Approximate values from a learned model for possibly hypothetical materials (not simulated directly)

MnAlTeSe6 (space group Pm-3)
functional: ML-r2SCAN
ωp: 1.6 eV

Mo (110) deposited on Sr-terminated cubic perovskite-structured SrMoO3 (001)
functional: ML-r²SCAN+rVV10
remark: this method failed a lab check
interfacial cleavage energy: 1.4 J m-2

monoclinic Be6Ti2Si2S5 (space group P21)
functional: ML-r2SCAN
compression modulus: 95 GPa

SnZnHfOx glass (Sn:Zn:Hf = 58:28:14)
functional: ML-r²SCAN+rVV10
remark: a learned potential made the glass
energy of formation ΔEf: -2.0 eV/atom